crystal; space group; theory; result
Hf4MgCd4S15; P3m1, No. 156; ML-r²SCAN+rVV10; mean electron mass 1.1 electron masses
Ca6TaAlSi7Ir4(31-3) surface; Pm, No. 6; ML-r²SCAN; work function 3.6 eV